Estimates for ideal, clean interfaces

- ScNi2(100) [Fd-3m] on FeF2(001) [P4_2/mnm]: ML-predicted r2SCAN+rVV10 (remark: this method failed a lab check: work of separation) W_sep 3.3 J/m²
- BaNbO3(110) [Pm-3m] on Al2O3(0001) [R-3c]: ML-predicted r2SCAN+rVV10 (remark: this method failed a lab check: work of separation) W_sep 1.9 J/m²
- YB2(11-20) [P6/mmm] on LaMg(100) [Pm-3m]: ML-predicted r2SCAN+rVV10 W_sep 2.3 J/m²
- Al(110) [Fm-3m] on BN(110) [F-43m]: ML-predicted r2SCAN+rVV10 (remark: this method failed a lab check: work of separation) W_sep 1.1 J/m²
- P4/nmm TaMoN(001) on P63mc CdS(10-10): ML-predicted r2SCAN+rVV10 (remark: this method failed a lab check: work of separation) W_sep 0.9 J/m²
- Ti-terminated Ti3AlC2(0001) (312 MAX structure)/Rh(111) interface: ML-predicted r2SCAN+rVV10 (remark: this method has passed no lab check, and failed one on pairs that react) W_sep 6 J/m²
- Ag(100) [Fm-3m] on SnSe(100) [Pnma]: ML-predicted r2SCAN+rVV10 (remark: this method failed a lab check: work of separation) W_sep 0.9 J/m²
- R-3c LaCuO3(11-20) on P6/mmm YbSi2(10-11): ML-predicted r2SCAN+rVV10 W_sep 3.8 J/m²
- YGe3(001) [Cmcm] on ThNi2(10-11) [P6/mmm]: ML-predicted r2SCAN+rVV10 W_sep 2.8 J/m²
- P4/mmm CuAu(101) on F-43m CdSe(100): ML-predicted r2SCAN+rVV10 (remark: this method failed a lab check: work of separation) W_sep 1 J/m²
- P-4m2 AlInAs2(001) [zincblende (100)] on Pnma SrHfO3(101): ML-predicted r2SCAN+rVV10 W_sep 1.2 J/m²
- Cd(10-10) [P6_3/mmc] on Tc(0001) [P6_3/mmc]: ML-predicted r2SCAN+rVV10 W_sep 2.6 J/m²
- Nb2C(100) [Pnma] on Ag2SiO3(010) [P2_12_12_1]: ML-predicted r2SCAN+rVV10 (remark: this method failed a lab check: work of separation) W_sep 3.2 J/m²
- Hf-terminated HfB2(0001) (aluminium diboride structure)/Rh(111) interface: ML-predicted r2SCAN+rVV10 (remark: this method has passed no lab check, and failed one on pairs that react) W_sep 6.1 J/m²
- Nd2O3(0001) [P-3m1] on GaN(111)A [F-43m]: ML-predicted r2SCAN+rVV10 W_sep 2.6 J/m²
- LuS(100) [Fm-3m] on VB(010) [Cmcm]: ML-predicted r2SCAN+rVV10 W_sep 2.4 J/m²
- Ti2O3(01-12) [R-3c] on TaSe3(001) [P2_1/m]: ML-predicted r2SCAN+rVV10 W_sep 1.3 J/m²
- CuAl2(110) [I4/mcm] on PrHg(111) [Pm-3m]: ML-predicted r2SCAN+rVV10 W_sep 2.3 J/m²
- Pm-3m ErMg(111) on P63/mmc Tm(0001): ML-predicted r2SCAN+rVV10 W_sep 2.3 J/m²
- PdP2O6(010) [Pmna] on NdSe2(100) [P2_1/c]: ML-predicted r2SCAN+rVV10 W_sep 0.7 J/m²
- LiCl(001) (rock salt structure)/Na(110) interface: ML-predicted r2SCAN+rVV10 (remark: this method failed a lab check: a work of adhesion's change between two substrates) W_sep 0.3 J/m²
- Mo3Al2C(110) [P4_132] on CoGa(110) [Pm-3m]: ML-predicted r2SCAN+rVV10 W_sep 3.5 J/m²
- Fm-3m Ac(111) on Pm-3m FeCo(110): ML-predicted r2SCAN+rVV10 W_sep 2.9 J/m²
- Au(110) [Fm-3m] on GaGeTe(0001) [R-3m]: ML-predicted r2SCAN+rVV10 (remark: this method failed a lab check: work of separation) W_sep 0.7 J/m²